Machine-learning estimates, not calculations

[ML-predicted r2SCAN+rVV10] I41/amd ScVO4 (101)/P4/nmm BaHI (001): work of separation = 0.3 J/m²
[ML-predicted r2SCAN+rVV10] Im-3m Nb (111)/R-3 BaSnF6 (11-20) (remark: this method failed a lab check: work of separation): work of separation = 2.49 J/m²
[ML-predicted r2SCAN+rVV10] Cmcm Nb2B3 (010)/I41/amd YPO4 (100) (remark: this method failed a lab check: work of separation): work of separation = 1.34 J/m²
[ML-predicted r2SCAN+rVV10] P4/mmm TiAl(101) on P21/c LaTaO4(001) (remark: this method failed a lab check: work of separation): work of separation = 1.27 J/m²
[ML-predicted r2SCAN+rVV10] Cmcm CrB (111)/Pm-3m TbMg (100): work of separation = 3.28 J/m²
[ML-predicted r2SCAN+rVV10] P4/mbm Hf3Si2 (100)/P-3m1 MgI2 (0001) (remark: this method failed a lab check: work of separation): work of separation = 0.44 J/m²
[ML-predicted r2SCAN+rVV10] R-3m Sb (0001)/P4/mbm Mo3B2 (110): work of separation = 2.52 J/m²
[ML-predicted r2SCAN+rVV10] Al3Sc (111) on LaOCl (001) (matlockite type) (remark: this method failed a lab check: a work of adhesion's change between two substrates): work of separation = 0.37 J/m²